ML estimates for known or invented materials:

Formula & Symmetry & System & Method & Result \\
\hline
Pt₅AgAu₃Fe & C2/m & (010) face & ML-RPBE & RPBE E_ad(OH) 0.87 eV \\
Ca₄Pr₂CrB₁₀C₁₆ & I4̄2m & (110) face & ML-RPBE & Cl adsorption energy (RPBE) -2.11 eV \\
iron(II) niobate (FeNb₂O₆) & Pbcn & (010) face & an ML model of the study of adsorption in HSE06 (starting from r2SCAN's structures) & E_ads of NH₃ (HSE06) -1.21 eV \\
KCu₃Te₂ & C2/m & (110) face & an ML model of the study of adsorption in HSE06 (starting from r2SCAN's structures) & adsorption energy E_ads of O at the HSE06 level 1.63 eV \\
Ac₃Nb₂Au₃Y & Amm2 & (013) face & ML-RPBE & H adsorption energy (RPBE) -0.74 eV \\
Ta₄CrC₄ & I4/m & (001) face & an ML model of the study of adsorption in HSE06+D4 (starting from r2SCAN's structures) & HSE06+D4 adsorption energy of oxygen -1.35 eV \\
BaSrMgP₂ & Cmc2₁ & (041) face & an ML model of the study of adsorption in HSE06 (starting from r2SCAN's structures) & adsorption energy E_ads of O at the HSE06 level -0.19 eV \\
Th₅Sn₃Zr & P6₃/mcm & (112̄0) face & ML-RPBE & RPBE E_ad(CO) -2.31 eV \\
NaV₂Te₄ & R3̄m & (0001) face & ML-RPBE & RPBE E_ad(OH) 1.25 eV \\
Ir₅Ga₃ & Cmmm & (151) face & ML-RPBE & H adsorption energy (RPBE) -0.49 eV \\
BaMg₈Sc₄Ag₃ & P6₃22 & (303̄1) face & ML-RPBE & RPBE E_ad(OH) -2.17 eV \\
Zr₃SiC₂ & P6₃/mmc & (0001) face & ML-DFT-r2SCAN & ΔE_H* (r2SCAN) -1.48 eV \\
Li₃Ti₃P₂ & I2₁3 & (100) face & ML-DFT-r2SCAN & ΔE_F* (r2SCAN) -3.07 eV \\
Ba₂RhPd & P6₃/mmc & (0001) face & an ML model of the study of adsorption in HSE06 (starting from r2SCAN's structures) & adsorption energy E_ads of O at the HSE06 level -0.91 eV \\
NiZn₂ & C2/m & (102̄) face & ML-RPBE & H adsorption energy (RPBE) -0.22 eV \\
Fe₂Co₃ & R3̄m & (0001) face & ML-RPBE & N adsorption energy (RPBE) -0.27 eV \\
Sc₃PdN & Cmcm & (023) face & an ML model of the study of adsorption in HSE06 (starting from r2SCAN's structures) & adsorption energy E_ads of O at the HSE06 level -3.42 eV \\
ScHf3N4 & Pm-3m & (100) surface & ML-RPBE & H adsorption energy (RPBE) -0.47 eV \\
ScHf₃Ga₄Ge₄ & P4̄3m & (110) face & ML-RPBE & RPBE E_ad(OH) -1.51 eV \\
La₂Te₁₇ & R3̄m & (101̄1) face & ML-RPBE & C adsorption energy (RPBE) 4.21 eV \\
LiInHfS4 & P4122 & (112) surface & an ML model of the study of adsorption in HSE06+D4 (starting from r2SCAN+rVV10's structures) & ΔE_ads(CO) at the HSE06-D4 level -0.78 eV \\
NbAu₄P₃ & Pnma & (100) face & an ML model of the study of adsorption in HSE06+D4 (starting from r2SCAN+rVV10's structures) & HSE06+D4 adsorption energy of oxygen 0.22 eV \\
Al₈HfO₁₄ & C2/m & (010) face & ML-RPBE & H adsorption energy (RPBE) 0.36 eV \\
TlGdSe₂ & R3̄m & (101̄0) face & an ML model of the study of adsorption in HSE06 (starting from r2SCAN+rVV10's structures) & adsorption energy E_ads of S at the HSE06 level 0.23 eV \\
Ir₂HfSn & P6₃/mmc & (101̄1) face & ML-RPBE & H adsorption energy (RPBE) -0.53 eV \\
Nd₃Au₂In₂Sn₅ & Cmmm & (151) face & an ML model of the study of adsorption in HSE06+D4 (starting from r2SCAN's structures) & ΔE_ads(OH) at the HSE06-D4 level -1.32 eV \\
Y₂IrAgC & F4̄3m & (110) face & an ML model of the study of adsorption in HSE06+D4 (starting from r2SCAN's structures) & ΔE_ads(CO) at the HSE06-D4 level -2.44 eV \\
Zr₅ZnIn₃ & P6₃/mcm & (0001) face & an ML model of the study of adsorption in HSE06 (starting from r2SCAN's structures) & adsorption energy E_ads of H at the HSE06 level -1.28 eV \\
Rb₂Pd₂Zn & R3̄m & (101̄4) face & ML-DFT-r2SCAN & ΔE_H* (r2SCAN) -0.30 eV \\
CoMg₄Ge₂ & P4₂/mnm & (110) face & ML-RPBE & N adsorption energy (RPBE) -0.25 eV \\
CeCo₄B₄ & P4₂/nmc & (103) face & an ML model of the study of adsorption in HSE06 (starting from r2SCAN's structures) & adsorption energy E_ads of N at the HSE06 level -1.44 eV \\
Y₂AuGa & R3m & (0001) face & ML-RPBE & H adsorption energy (RPBE) -0.58 eV \\